Estimates for ideal, clean interfaces

When cubic SrSe (100) grown on cubic Ag2O (100) is calculated with surrogate r2SCAN+rVV10, the interface separation energy is 1.33 J/m2. We ran surrogate r2SCAN+rVV10 on Pm-3n V3Ge(111) on P4/mmm TiAl(001) and found that its interface separation energy is 4.28 J/m2. We ran surrogate r2SCAN+rVV10 on P63/mmc Pm(0001) on Im-3m Ta(110) and found that its interface separation energy is 3.08 J/m2. We ran surrogate r2SCAN+rVV10 on orthorhombic HfSi (110) grown on hexagonal Ru (10-11) and found that its interface separation energy is 4.39 J/m2. We ran surrogate r2SCAN+rVV10 on palmierite-type Sr3V2O8 (0001) grown on orthorhombic K2SO4 (100) and found that its interface separation energy is 0.8 J/m2. We ran surrogate r2SCAN+rVV10 on Pbam Ti9Se2(010) on Fm-3m Rb2PtCl6(110) (remark: this method failed a lab check: work of separation) and found that its interface separation energy is 1.31 J/m2. When Pm-3m VIr3(100) on R-3m NaHoS2(10-14) is calculated with surrogate r2SCAN+rVV10 (remark: this method failed a lab check: work of separation), the interface separation energy is 2.2 J/m2. When orthorhombic Sb2Se3 (100) grown on half-Heusler ThNiSn (110) is calculated with surrogate r2SCAN+rVV10, the interface separation energy is 1.68 J/m2. We ran surrogate r2SCAN+rVV10 on Tl(0001) on YOF(0001) (rhombohedral oxyfluoride structure) (remark: this method failed a lab check: a work of adhesion's change between two substrates) and found that its work of interfacial separation per unit area is 0.37 J/m2. When Co2Si-type Ni2Ge (100) grown on rhombohedral Th3N4 (01-15) is calculated with surrogate r2SCAN+rVV10 (remark: this method failed a lab check: work of separation), the interface separation energy is 1.78 J/m2. When cubic PrH2 (111) grown on B35 CoSn (0001) is calculated with surrogate r2SCAN+rVV10, the interface separation energy is 2.46 J/m2. When VSi2 (0001) (C40 type) covered by CuZn (110) is calculated with surrogate r2SCAN+rVV10 (remark: this method has passed no lab check, and failed one on pairs that react), the work of interfacial separation per unit area is 2.83 J/m2. When rhombohedral NiS (02-21) grown on tetragonal Zr3Te (110) is calculated with surrogate r2SCAN+rVV10, the interface separation energy is 4.54 J/m2. We ran surrogate r2SCAN+rVV10 on Pnnm CuSe2(010) on P6/mmm BaAg5(11-21) and found that its interface separation energy is 1.57 J/m2. We ran surrogate r2SCAN+rVV10 on tetragonal Nb5Se4 (110) grown on ζ-Fe2N-type W2C (111) and found that its interface separation energy is 2.6 J/m2. We ran surrogate r2SCAN+rVV10 on bcc Cs (100) grown on full-Heusler Co2MnSn (110) and found that its interface separation energy is 0.94 J/m2. We ran surrogate r2SCAN+rVV10 on Fm-3m HfN(100) on P-4m2 InGaSb2(001) [zincblende (100)] (remark: this method failed a lab check: work of separation) and found that its interface separation energy is 1.53 J/m2. We ran surrogate r2SCAN+rVV10 on TiSi2 (021) (Cmcm) grown on cubic CoAl (110) and found that its interface separation energy is 3.14 J/m2. We ran surrogate r2SCAN+rVV10 on tetragonal Co2B (211) grown on monoclinic MoTe2 (001) and found that its interface separation energy is 1.39 J/m2. We ran surrogate r2SCAN+rVV10 on hexagonal TaB2 (0001) grown on hexagonal LiO (10-12) (remark: this method failed a lab check: work of separation) and found that its interface separation energy is 7.28 J/m2. When hexagonal Ta2GaC (0001) grown on trigonal CaMg2N2 (0001) is calculated with surrogate r2SCAN+rVV10 (remark: this method failed a lab check: work of separation), the interface separation energy is 1.37 J/m2. We ran surrogate r2SCAN+rVV10 on Nb2O5 (111) (B-type pentoxide type) covered by Ce (111) (remark: this method failed a lab check: a work of adhesion's change between two substrates) and found that its work of interfacial separation per unit area is 2.76 J/m2. We ran surrogate r2SCAN+rVV10 on I-42d ZnSnAs2(110) on Fm-3m GeTe(110) and found that its interface separation energy is 0.79 J/m2. When monoclinic Ga2Se3 (010) grown on orthorhombic BaB2Se6 (001) is calculated with surrogate r2SCAN+rVV10, the interface separation energy is 0.29 J/m2.